Machine-learning estimates, not calculations

Crystal  Method  Remark  Work of separation [J/m²]
Ru(0001)/BeTe(111)A  estimated r2SCAN+rVV10  this method failed a lab check: work of separation  2.2
Fe(110) deposited on YTaO<sub>4</sub>(−111)  estimated r2SCAN+rVV10  this method failed a lab check: a work of adhesion's change between two substrates  1.4
Nb<sub>3</sub>Au(110)/Na(100)  estimated r2SCAN+rVV10  -  1.4
ZnSe<sub>2</sub>(110)/SnS<sub>2</sub>(0001)  estimated r2SCAN+rVV10  -  0.2
Fd-3m YIr2(110) on P-6m2 ZrTe(10-10)  estimated r2SCAN+rVV10  -  2.1
PbCl<sub>2</sub>(001)/PbSe(111)  estimated r2SCAN+rVV10  -  0.3
CoSi<sub>2</sub>(110)/trigonal La<sub>2</sub>O<sub>3</sub>(0001)  estimated r2SCAN+rVV10  this method failed a lab check: work of separation  1.2
TaN(10-10) [P-6m2]/RuO<sub>2</sub>(110)  estimated r2SCAN+rVV10  -  2.2